Neural-network predictions for known or invented materials:

[ML-DFT-r2SCAN] Au-doped Al at 800 K: free energy of segregation to grain boundaries = -0.43 eV
[ML-DFT-r2SCAN] boron in hexagonal close-packed cobalt at 550 K: free energy of segregation to grain boundaries = -1.32 eV
[ML-DFT-r2SCAN] Sb-doped Cu at 800 K: free energy of segregation to grain boundaries = -0.71 eV
[ML-DFT-r2SCAN] Sr in Pt at 850 K: free energy of segregation to grain boundaries = -1.45 eV